{"formula": "Ba2AcReO6", "sg": "Fm-3m", "xc": "ML-r²SCAN", "absorptance averaged over the solar spectrum in the opaque limit [%]": 82.5}
{"formula": "YPaZr2O8", "sg": "I-4", "xc": "ML-r²SCAN", "formation enthalpy with spin-orbit coupling [eV per atom]": -3.77}